Estimates, from a fitted model

Columns: ML-estimated bandgap [eV]; ML-estimated thermal conductivity [W/m·K]; ML-estimated high-frequency dielectric constant; ML-estimated mean atomic volume [Å³]
GeBiSe3 | 0.66 0.91 13.6 27.0
Al0.04TlGa0.96Te2 | 1.0 0.56 11.3 30.5
La1.5Y0.5Zr2O7 | 5.0 1.50 4.32 13.97
Cr4F31La3Mg6Pt3 | 3.6 1.86 2.38 13.07
CoI0.8Br0.2K2O2 | 2.7 1.38 2.95 24.4
BrCl | 2.5 1.24 4.34 30.6
AlMo0.3S0.7Cl3O2 | 3.0 1.77 2.83 22.9
KPrTiS4 | 1.9 1.03 5.8 25.3
Al0.8Ga0.2N | 5.3 27.3 4.32 10.63
BH5ZrON2 | 4.4 2.99 3.40 9.52
Ba2Si0.95Ge0.05Te4 | 1.6 0.65 6.6 36.7
TaPO | 1.0 7.5 10.8 13.58
As2GeSe6Tl2 | 1.3 0.465 9.7 27.4
BaSe2SnTe | 1.4 0.54 7.1 32.7
Tb0.1Eu0.9SBr | 1.8 1.40 5.1 26.5
W0.85Ba0.15Se2 | 0.79 2.75 11.3 22.4